Predictions of a model fitted to DFT for possibly hypothetical materials

When AcMoN3 (R3c) is calculated with ML-r2SCAN+rVV10, the shear modulus is 57 GPa.
When a N dopant on a Se site in As2Se3 (P2_1/c) is calculated with ML-DD-RSH-CAM (remark: further charges may be stable), the transition level above valence band (0/-1) is 0.62 eV.